Surrogate-model predictions

At the estimated HSE level, Fe on Al's site next to interstitial Na in alpha-Al2O3 in R-3c (remark: shallow levels aren't counted) shows a (+1/0) charge transition level below the CBM of 4.52 eV. According to estimated HSE, the (Naᵢ–Fᵢ) defect complex in GaN (remark: shallow levels aren't counted) has a (+2/+1) charge transition level below the CBM of 2.91 eV. At the ML-predicted HSE level, Li on Si's site next to Zn on Si's site in alpha-quartz SiO2 in P3221 (remark: shallow levels aren't counted) shows a (-3/-4) charge transition level below the CBM of 3.07 eV.